Estimates, from a fitted model

# ML-estimated Debye temperature Θ_D [K]; ML-estimated bulk modulus [GPa]
GeRuSm4 | 208, 60
hexagonal AlGa2Ni9 (P6/mmm, no. 191) | 428, 176
SnNi3C | 326, 175
LaPtBS | 284, 132
monoclinic ZrGe3Si2N2O9 (Pc, no. 7) | 535, 119
Lu3Pd4Si4 | 310, 143
Mo3Zn0.2Ni1.8O8 | 437, 164
monoclinic Nb0.1Ta1.9O5 (C2/c, no. 15) | 411, 153